Estimates for ideal, clean interfaces

Compound	Functional	Remark	Ideal work of separation [J m-2]
LuRh2(110)/KF(100)	ML-r²SCAN+rVV10	this method failed a lab check: work of separation	0.8
TbN(100)/KBiS2(11-20)	ML-r²SCAN+rVV10	-	0.66